crystal  method  remark  electron injection barrier [eV]
rhombohedral PdCoO2(01-12) contact on monoclinic Ga4GeO8(20-1)  ML-r2SCAN+rVV10 with HSE06 band edges  this method failed a lab check  0.07